# Neural-network predictions (not first-principles results)

With ML-r²SCAN, we obtain for Mn₃Ag₃GeSe₈SO in R-3m a spin polarisation at Fermi level of 71 %.
With ML-r²SCAN, we obtain for Zn4Ga in I-43m an interband ε2 (1.25 eV) of 65.
With ML-r²SCAN, we obtain for Pd3AuB in Amm2 an interband ε2 (1.5 eV) of 16.9.
With ML-r²SCAN, we obtain for WMoNiP₃ in C2/m a resistivity times mean free path along worst axis of 32.5 ×10⁻¹⁶ Ω m².